Values estimated by a neural network (not simulated directly)

Calculations on the (112) surface of Y2Cu5Bi in P4/mmm with ML-RPBE yield a ΔE_OH* (RPBE) of -1.54 eV.
Calculations on tetragonal Al2 Au1 Hf2 in P4/mbm with ML-r2SCAN+rVV10 yield an estimated bandgap energy of 0.00 eV.
Calculations on a dilute Sn impurity in bcc Ge with ML-r2SCAN yield a heat of solution ΔH_sol from the pure element of 0.78 eV.
Calculations on monoclinic Al3 In1 La4 in C2/m with ML-r2SCAN yield a resistivity ρ at 300 K of 109 μΩ cm.
With ML-HSE06, we obtain for the (001) surface of Li2CaSnO4 in I-42m (from the bulk band edges) an ionization energy of 6.14 eV.
With ML-r2SCAN, we obtain for orthorhombic Bi2 Rh1 Sr1 in Cmcm a free-carrier plasma frequency of 3.51 eV.
Calculations on hexagonal Al1 Pt1(0001) in P-6m2 with ML-RPBE yield a ΔE_C (RPBE) of 3.72 eV.
With ML-HSE06 + spin-orbit coupling, we obtain for GaAs0.5625Sb0.4375/In0.75Ga0.25As grown on InP(001) (remark: this method failed a lab check) a valence band discontinuity ΔEv (positive if higher in GaAs0.5625Sb0.4375) of 0.28 eV.
With ML-HSE06 on a learned potential's paths, we obtain for Al diffusion via vacancies in cubic Al8 As7 P1 in F-43m (ion charge: 3, path: the easiest) a migration barrier Em of 1.98 eV.
With ML-r2SCAN+rVV10, we obtain for the F-43m ZnSe (110)/P-3m1 Hf2N2S (0001) interface (remark: this method failed a lab check) an interface separation energy of 0.50 J m⁻².
Calculations on monoclinic Ge5 O4 Pd2 Se6 Sr3 in P2_1/c with ML-r2SCAN yield a ΔEf of -1.38 eV per atom.
Calculations on H in an interstitial position in hexagonal Li2 S4 Ta1 V1 in P-6m2 with ML-HSE06 (remark: further charges may be stable) yield a (+1/0) level relative to the valence band maximum of 0.90 eV.
Calculations on the interface between TiNi and α-Ga2O3 (11-20) with ML-r2SCAN with HSE06 band edges (remark: this method failed a lab check) yield a ΦBn of 0.27 eV.
Calculations on Ba migration by the interstitial mechanism in Ba2Ge in Fm-3m (charge: 2, path: the easiest) with ML-HSE06 on a learned potential's paths yield a migration barrier Em of 0.39 eV.
Calculations on BiIr(BO3)2 in R-3 with ML-r2SCAN yield an estimated bandgap energy of 2.21 eV.
With ML-r2SCAN+rVV10, we obtain for the Im-3m Mo (110)/P6_3/mmc BaAgSb (11-20) interface (remark: this method failed a lab check) an interface separation energy of 2.17 J m⁻².